At the ML-r2SCAN+rVV10 level, the (010) surface of NaKSn2N2 [Cm] shows an ionization potential of 3.12 eV.

At the ML-r2SCAN meta-GGA level, GaAlAsP [R3m] (300 K) shows a lattice contribution to thermal conductivity in the isotopically pure limit of 49 W/(m K).

At the ML-r2SCAN meta-GGA level, BaSr2Li6Si6O18 [P21] shows a static dielectric constant ε0 of 8.2.

At the ML-r2SCAN meta-GGA level, V deposited on GaN (0001) shows an interfacial energy of -0.84 J/m2.

At the ML-r2SCAN meta-GGA level, BaCu3MnRu3O12 [R-3] shows a bulk modulus of 200 GPa.

At the ML-r2SCAN meta-GGA level, GeSb12O20 [I23] (temperature: 300) shows a r2SCAN-BTE orientationally averaged lattice thermal conductivity at 300 K in the isotopically pure limit of 1.02 W/(m K).

According to ML-r2SCAN meta-GGA, the Sc-Fe-Pd compound Sc6FePd2 [P-62m] has a shear modulus of 19.8 GPa.

According to ML-HSE06 hybrid DFT, amorphous Si24Ga4S63Te9 (remark: a learned potential made the glass) has an estimated Eg excluding tail states of 2.76 eV.